# Learned estimates of DFT results for real and hypothetical materials (not first-principles results)

Calculations on a-In$_{11.7}$W$_{10.8}$Si$_{5.4}$Sn$_{3.8}$O$_{68.3}$ with ML-r2SCAN+rVV10 (remark: a learned potential made the glass) yield a dens. of 5.87 g/cm³.
With ML-HSE06 + SOC, we obtain for the In$_{0.125}$Al$_{0.875}$As$_{0.9375}$Sb$_{0.0625}$/In$_{0.25}$Al$_{0.375}$Ga$_{0.375}$As heterojunction grown on InAs(001) (remark: this method failed a lab check) a conduction-band offset (In$_{0.25}$Al$_{0.375}$Ga$_{0.375}$As minus In$_{0.125}$Al$_{0.875}$As$_{0.9375}$Sb$_{0.0625}$) of -0.36 eV.